These calculated values have been blurred a little, so none is exact

When He(i) in the 0 charge state in GeO2 (α-quartz) is calculated with approximate HSE06, the migration barrier (along [0 0 1]) is 0.04 eV.